Predictions of a model fitted to DFT for materials that may not exist (not simulated directly).

crystal; method; contact potential [eV]
P21/c Pd7Se2(001) on I4/mcm FeSn2(100); ML-r2SCAN+rVV10; 0.76